Machine-learning estimates, not calculations

SrRuO₃(010) with a ZrS(001) overlayer by surrogate r2SCAN+rVV10 => work of separation (WoS) 2.31 J/m²
P4/mbm Mo3B2(110) on Fd-3m YPt2(110) by surrogate r2SCAN+rVV10 => work of separation (WoS) 4.24 J/m²
fcc Co(110) with a MnPt(001) overlayer by surrogate r2SCAN+rVV10 => work of separation (WoS) 4.45 J/m²
Mg(0001) on NbN(110) (rock salt structure) by surrogate r2SCAN+rVV10 (remark: this method has passed no lab check, and failed one on pairs that react) => interfacial cleavage energy 2.28 J/m²
LiCoO₂(101̄4) with a PdHg(110) overlayer by surrogate r2SCAN+rVV10 (remark: this method failed a lab check: work of separation) => work of separation (WoS) 0.93 J/m²
AlPO₄(0001) with a Ni₂Ge(101) overlayer by surrogate r2SCAN+rVV10 (remark: this method failed a lab check: work of separation) => work of separation (WoS) 1.22 J/m²
Pt₂B(0001) with a Sb₂Te(0001) overlayer by surrogate r2SCAN+rVV10 => work of separation (WoS) 1.82 J/m²
Fm-3m Al(100) on I-42m Cu2CdGeTe4(103) by surrogate r2SCAN+rVV10 (remark: this method failed a lab check: work of separation) => work of separation (WoS) 1.01 J/m²
YPt₃(100) with a NbP(001) overlayer by surrogate r2SCAN+rVV10 => work of separation (WoS) 5.07 J/m²
Pt₃Ge(101) with an Al(111) overlayer by surrogate r2SCAN+rVV10 => work of separation (WoS) 3.64 J/m²
FeF₂(001) with a V₃Ge(100) overlayer by surrogate r2SCAN+rVV10 (remark: this method failed a lab check: work of separation) => work of separation (WoS) 2.39 J/m²
Cd(0001) on RuO2(110) (rutile structure) by surrogate r2SCAN+rVV10 (remark: this method has passed no lab check, and failed one on pairs that react) => interfacial cleavage energy 1.4 J/m²
MgO₂H₂(0001) with a Sb₂Te₃(0001) overlayer by surrogate r2SCAN+rVV10 => work of separation (WoS) 0.22 J/m²
Tb₂O₂Te(103) with a PdCoO₂(0001) overlayer by surrogate r2SCAN+rVV10 (remark: this method failed a lab check: work of separation) => work of separation (WoS) 2.77 J/m²
Ni₃S₂(213̄1) with a Sn(110) overlayer by surrogate r2SCAN+rVV10 => work of separation (WoS) 1.07 J/m²
P-6m2 NbN(10-11) on P4/nmm LaCuOS(001) by surrogate r2SCAN+rVV10 (remark: this method failed a lab check: work of separation) => work of separation (WoS) 2.73 J/m²
TbHg(110) with a NiAl(110) overlayer by surrogate r2SCAN+rVV10 => work of separation (WoS) 2.35 J/m²
Pm-3m SrMg(110) on Fm-3m Li2Te(110) by surrogate r2SCAN+rVV10 (remark: this method failed a lab check: work of separation) => work of separation (WoS) 0.61 J/m²
ThRh₃(110) with a Nb₆C₅(021) overlayer by surrogate r2SCAN+rVV10 => work of separation (WoS) 4.22 J/m²
Rh(110) with a NbAu₂(112̄0) overlayer by surrogate r2SCAN+rVV10 => work of separation (WoS) 4.6 J/m²
W₂B(211) with a Sn(100) overlayer by surrogate r2SCAN+rVV10 => work of separation (WoS) 2.67 J/m²
monoclinic Al₂O₃(100) with an Ar(100) overlayer by surrogate r2SCAN+rVV10 => work of separation (WoS) 0.17 J/m²
TbZn(100) with a Ta₄N₅(001) overlayer by surrogate r2SCAN+rVV10 => work of separation (WoS) 3.25 J/m²
Ta₅N₆(0001) with a Ti₂AlC(0001) overlayer by surrogate r2SCAN+rVV10 => work of separation (WoS) 2.69 J/m²
La(111) in contact with BaSO₄(100) by surrogate r2SCAN+rVV10 (remark: this method failed a lab check: a work of adhesion's change between two substrates) => interfacial cleavage energy 0.99 J/m²
Immm Ti3B4(001) on P63/mmc InGaO3(10-10) by surrogate r2SCAN+rVV10 (remark: this method failed a lab check: work of separation) => work of separation (WoS) 2.27 J/m²
I4/m Nb5Se4(100) on I41md TaAs(001) by surrogate r2SCAN+rVV10 => work of separation (WoS) 2.03 J/m²
CuAl₂(110) with a TbZn(111) overlayer by surrogate r2SCAN+rVV10 => work of separation (WoS) 2.89 J/m²
SiO₂(001) [P4₁2₁2] with a Sr₂Si(100) overlayer by surrogate r2SCAN+rVV10 => work of separation (WoS) 3.1 J/m²
TaON(100) with a Sb₂Se₃(100) overlayer by surrogate r2SCAN+rVV10 => work of separation (WoS) 0.34 J/m²
RbLuSe₂(101̄4) with a Li₂ZrF₆(101̄0) overlayer by surrogate r2SCAN+rVV10 => work of separation (WoS) 0.25 J/m²
RuSb₂(010) with a NbRuSb(100) overlayer by surrogate r2SCAN+rVV10 => work of separation (WoS) 2.04 J/m²